Values estimated by a neural network for possibly hypothetical materials

[ML-r2SCAN] cubic MnLa4Ru [F-43m]: L* value = 81.9
[ML-r2SCAN] GeCr2S4 [Fd-3m], (111) surface: half the trace of the surface stress tensor (tensile positive) = 0.74 N/m